Estimates from a network trained on simulations for real and hypothetical materials (not calculations)

ML-r²SCAN predicts that Ge3 O10 Sr4 (I4/mmm) has an electron effective mass in the ab plane of 0.278 m0. ML-r²SCAN predicts that O5 Sr2 Y2 (P4/mmm) has an electron effective mass in the ab plane of 0.55 m0. ML-r²SCAN predicts that As2 O2 Sc1 Tl1 Zn2 (P4mm) has an electron effective mass in the ab plane of 0.29 m0. ML-r2SCAN+rVV10 predicts that Ba1 Se1 (P6_3/mmc) has an electron effective mass in the ab plane of 0.57 m0.